A fitted model's guesses for real and hypothetical materials (not first-principles results):

1. Ge$_4$Sb$_6$Pd$_9$S$_2$ (P2/c, no. 13), (1 1 -1) slab: ML-r²SCAN WF 4.75 eV
2. MnTa$_2$O$_3$ (P4/mmm, no. 123), (0 0 1) slab: ML-GGA-PBEsol WF 3.59 eV